Approximate values from a learned model (not calculations).

We ran ML-r2SCAN meta-GGA on MoFeAl [Amm2] and found that its current spin polarization is 9 %.
We ran ML-r2SCAN meta-GGA on rhombohedral UTiPtRh$_{2}$ [No. 160] and found that its current spin polarization is -25 %.
We ran ML-r2SCAN+U on orthorhombic Cd$_{3}$MnO$_{4}$ [No. 38] and found that its current spin polarization is 7 %.
When orthorhombic VCr$_{2}$Ga [No. 40] is calculated with ML-r2SCAN meta-GGA, the current spin polarization is 8 %.
When Mn9CrFe2Ge4 [Imm2] is calculated with ML-r2SCAN meta-GGA, the current spin polarization is 16 %.
When monoclinic NiSbTe$_{3}$ [No. 12] is calculated with ML-r2SCAN+rVV10, the current spin polarization is 20 %.
We ran ML-r2SCAN meta-GGA on monoclinic HfMnMg$_{4}$ [No. 12] and found that its current spin polarization is 24 %.
We ran ML-r2SCAN meta-GGA on tetragonal Sc$_{3}$Cu$_{2}$In [No. 123] and found that its current spin polarization is -8 %.